Estimates for ideal, clean interfaces

P4/mmm MnPd(001) on Pnma FeB(001) was studied in ML-estimated r2SCAN+rVV10, where its W_sep equals 4.1 J/m^2.
La(111) deposited on ζ-Fe2N-structured V2C(110) was studied in ML-estimated r2SCAN+rVV10 (remark: this method has passed no lab check, and failed one on pairs that react), where its W_sep equals 3 J/m^2.
orthorhombic SiS2(110) with a cubic BaTe(100) overlayer was studied in ML-estimated r2SCAN+rVV10, where its W_sep equals 0.2 J/m^2.
Fm-3m HfN(100) on Fm-3m ThN(100) was studied in ML-estimated r2SCAN+rVV10, where its W_sep equals 1.5 J/m^2.
hexagonal YGa2(11-20) with a tetragonal Mo2B(101) overlayer was studied in ML-estimated r2SCAN+rVV10, where its W_sep equals 3.2 J/m^2.
perovskite NdScO3(001) with a cubic BaZrO3(110) overlayer was studied in ML-estimated r2SCAN+rVV10, where its W_sep equals 3 J/m^2.
Pm-3m MgAg(110) on P63/mmc Ti(10-11) was studied in ML-estimated r2SCAN+rVV10, where its W_sep equals 2.7 J/m^2.
MAX-phase Ti2AlN(0001) with a tetragonal Hf3Te2(001) overlayer was studied in ML-estimated r2SCAN+rVV10, where its W_sep equals 2 J/m^2.